Estimates, from a fitted model

ML-estimated band gap [electron volts]
Ba0.99Sr0.01Be2N2, 2.32
NiGa3P3, 0.90
CoGa2S2Br4, 2.66
P63/mmc LaBe3P3, 0.44
AgGa0.2In0.8Te2, 1.05
As2K3O9Ta, 4.42
Sr5Ta2.4Nb1.6O15, 4.10
Fe0.7Ba0.3S, 0.20
P2_12_12_1 ZnCs2S3O8, 5.52
MgNi2As2O8, 3.96
NiO0.9S0.1, 2.89
Li2CdGeMo0.15S3.85, 2.55
Bi4Yb3P7S28, 1.59
In2CrI2O11, 3.07
Hg0.15CsZn3.85Te12In5, 1.56
CrY4AsS9, 1.42
Cd0.85Be0.15Te, 1.82
Cu2B2Se7, 1.51
Rb3Nb9Te4O32, 3.34
Te0.97Mo0.03O2, 3.35
Mo2HgSe4S, 0.84
Cs2Rb2P0.3PtC4N3.7O, 3.18
Bi3In2ITe7, 0.63
Sn0.04Ca0.96S, 4.09
Pr3Ga4.6Al0.4O12, 4.60
BiNiSeI3, 0.95
Pnma Ba3GeS, 0.60
Cc Li1.75Rb0.25In2GeSe6, 2.33
Ba0.04Sr0.96GeO3, 3.64
Mg0.71Zn0.29SO4, 7.57
Zn0.8Cd0.2In2Te4, 1.42
I4_1/amd NdBiO8P2, 4.52